Formula & Symmetry & Theory & Absorptive part ε$_{2}$ of the interband dielectric function averaged from 800 to 2500 nm \\
\hline
PdAuCuSi & F$\bar{4}$3m, No. 216 & ML-DFT-r2SCAN & 13.0 \\
YZn & Pm$\bar{3}$m, No. 221 & ML-DFT-r2SCAN & 13.1 \\
YZrNi$_{2}$ & Amm2, No. 38 & ML-DFT-r2SCAN & 38.9 \\
Mo$_{4}$FeGaC$_{2}$ & P$\bar{6}$m2, No. 187 & ML-DFT-r2SCAN & 45.2 \\
Ta$_{4}$OsC$_{3}$ & P6$_{3}$/mmc, No. 194 & ML-DFT-r2SCAN & 39.3 \\
CsCl-type ZrOs & - & ML-DFT-r2SCAN & 19.2 \\
Sc2Al4C5 & R-3m & ML-DFT-r2SCAN & 11.2 \\
YLuAl3Co2 & Cm & ML-DFT-r2SCAN & 33.8 \\